Q: What does ML-r2SCAN+rVV10 with HSE06 band edges give for 1L PtTe₂ contacted by 1T-TaS₂ (remark: this method failed a lab check)?
A: The n-type barrier height is 0.84 eV.

Q: What does ML-r2SCAN+rVV10 with HSE06 band edges give for 1L WS₂ contacted by HfN(100) (remark: this method failed a lab check)?
A: The n-type barrier height is 0.29 eV.

Task: estimate the ML-r2SCAN+rVV10 with HSE06 band edges result for monolayer PbI2 on Ta2Se (remark: this method failed a lab check).
Answer: n-type barrier height -0.31 eV

Task: estimate the ML-r2SCAN+rVV10 with HSE06 band edges result for 1L HfS₂ contacted by WSi₂(110) (remark: this method failed a lab check).
Answer: n-type barrier height 0.30 eV